Estimates for ideal, clean interfaces

surrogate r²SCAN+rVV10 gives a tetragonal V₃B₂(201)/cubic ZnAl₂O₄(110) stack (remark: this method failed a lab check: work of separation) a W_sep of 2.7 J/m^2.
surrogate r²SCAN+rVV10 gives a rutile-type IrO₂(101)/cubic ScSe(100) stack a W_sep of 3.6 J/m^2.
surrogate r²SCAN+rVV10 predicts that P63/mcm Hf5Ge3(10-11) on Cmcm YGe(010) has a W_sep of 2.6 J/m^2.
surrogate r²SCAN+rVV10 gives an oP₁₀-CrB₄(101)/tetragonal BaTiO₃(100) stack (remark: this method failed a lab check: work of separation) a W_sep of 1.8 J/m^2.
surrogate r²SCAN+rVV10 predicts that a C49 ZrSi₂(010)/orthorhombic CoB(001) stack has a W_sep of 4.2 J/m^2.
surrogate r²SCAN+rVV10 predicts that a trigonal Co₂AlSi₂(011̄1)/monoclinic NbTe₂(201̄) stack has a W_sep of 0.8 J/m^2.
surrogate r²SCAN+rVV10 predicts that an orthorhombic Ta₅B₆(010)/cubic Co₂MnSi(111) stack has a W_sep of 5.5 J/m^2.
surrogate r²SCAN+rVV10 predicts that an orthorhombic Bi₂S₃(100)/zinc-blende AgI(110) stack has a W_sep of 0.3 J/m^2.
surrogate r²SCAN+rVV10 gives a hexagonal La(0001)/tetragonal Sn(101) stack a W_sep of 2.3 J/m^2.
surrogate r²SCAN+rVV10 predicts that a t-ZrO₂(100)/rhombohedral GeTe(112̄0) stack has a W_sep of 0.7 J/m^2.
surrogate r²SCAN+rVV10 predicts that a cubic KMgF₃(110)/cubic PtP₂(100) stack has a W_sep of 0.6 J/m^2.
surrogate r²SCAN+rVV10 gives a tetragonal Nb₂₁S₈(100)/monoclinic TaAs₂(201̄) stack a W_sep of 2.7 J/m^2.